Machine-learning estimates, not calculations

surrogate r2SCAN+rVV10 predicts that a ZnS(110) [F-43m]/Sr3P4(010) [Fdd2] junction has a work of separation W_sep of 0.9 J m⁻². surrogate r2SCAN+rVV10 predicts that P21/c SrNb2O6(011) on R-3 SbI3(0001) has a work of separation W_sep of 0.3 J m⁻². surrogate r2SCAN+rVV10 gives a SrSn2As2(0001) [R-3m]/Cu3AsS4(010) [Pmn2_1] junction (remark: this method failed a lab check: work of separation) a work of separation W_sep of 0.4 J m⁻². surrogate r2SCAN+rVV10 gives I41/amd MoB(001) on I4/mmm In(110) a work of separation W_sep of 1.9 J m⁻². surrogate r2SCAN+rVV10 predicts that P6222 NbGe2(10-10) on P6/mmm LaZn5(10-10) has a work of separation W_sep of 2.9 J m⁻². surrogate r2SCAN+rVV10 predicts that a HoTl(111) [Pm-3m]/CaCd2Sb2(0001) [P-3m1] junction (remark: this method failed a lab check: work of separation) has a work of separation W_sep of 1.6 J m⁻². surrogate r2SCAN+rVV10 gives a Ti2GaN(0001) [P6_3/mmc]/Nb3Sn(110) [Pm-3n] junction a work of separation W_sep of 4.1 J m⁻². surrogate r2SCAN+rVV10 gives a ScPt(110) [Pm-3m]/Hf2Ge(211) [I4/mcm] junction a work of separation W_sep of 2.9 J m⁻². surrogate r2SCAN+rVV10 gives I41md NbP(101) on Pm-3m AuZn(100) a work of separation W_sep of 2.6 J m⁻². surrogate r2SCAN+rVV10 gives F-43m BAs(111)B on F-43m BeS(111)A a work of separation W_sep of 2.7 J m⁻². surrogate r2SCAN+rVV10 predicts that a BaO(100) [Fm-3m]/PbTe(110) [Fm-3m] junction has a work of separation W_sep of 0.5 J m⁻². surrogate r2SCAN+rVV10 predicts that I4/mcm Mo5Si3(101) on P-3m1 SrMg2Sb2(0001) (remark: this method failed a lab check: work of separation) has a work of separation W_sep of 1.7 J m⁻². surrogate r2SCAN+rVV10 predicts that a NaInS2(10-14) [R-3m]/PbTiO3(100) [P4mm] junction has a work of separation W_sep of 1.2 J m⁻². surrogate r2SCAN+rVV10 gives an YZn(110) [Pm-3m]/CaWO4(001) [I4_1/a] junction (remark: this method failed a lab check: work of separation) a work of separation W_sep of 1.2 J m⁻². surrogate r2SCAN+rVV10 gives a CaI2(0001) [P-3m1]/BaF2(111) [Fm-3m] junction a work of separation W_sep of 0.2 J m⁻². surrogate r2SCAN+rVV10 gives a Zn2V2O7(110) [C2/m]/LaSeF(10-12) [P6_3/mmc] junction a work of separation W_sep of 1.1 J m⁻². surrogate r2SCAN+rVV10 predicts that P4/mbm Mo3B2(110) on P-3m1 MgCl2(0001) (remark: this method failed a lab check: work of separation) has a work of separation W_sep of 0.4 J m⁻². surrogate r2SCAN+rVV10 predicts that a SrMg(110) [Pm-3m]/Zn(0001) [P6_3/mmc] junction has a work of separation W_sep of 1.5 J m⁻². surrogate r2SCAN+rVV10 predicts that Ca(001) on Sr-ended SrHfO3(101) (orthorhombic perovskite structure) (remark: this method failed a lab check: a work of adhesion's change between two substrates) has a work of separation W_sep of 0.7 J m⁻². surrogate r2SCAN+rVV10 predicts that a NbB(010) [Cmcm]/ScPdSb(100) [F-43m] junction (remark: this method failed a lab check: work of separation) has a work of separation W_sep of 2.8 J m⁻². surrogate r2SCAN+rVV10 predicts that a V3Ge(110) [Pm-3n]/Ba2ZnSb2(010) [Ibam] junction (remark: this method failed a lab check: work of separation) has a work of separation W_sep of 1.7 J m⁻². surrogate r2SCAN+rVV10 gives a LaOF(100) [P4/nmm]/Cu3TaTe4(100) [P-43m] junction a work of separation W_sep of 0.8 J m⁻². surrogate r2SCAN+rVV10 gives a Pd2Si(10-10) [P-62m]/Er(10-11) [P6_3/mmc] junction a work of separation W_sep of 3.8 J m⁻². surrogate r2SCAN+rVV10 predicts that a Mo5Si3(100) [I4/mcm]/BaNiO3(11-20) [P6_3/mmc] junction (remark: this method failed a lab check: work of separation) has a work of separation W_sep of 4 J m⁻².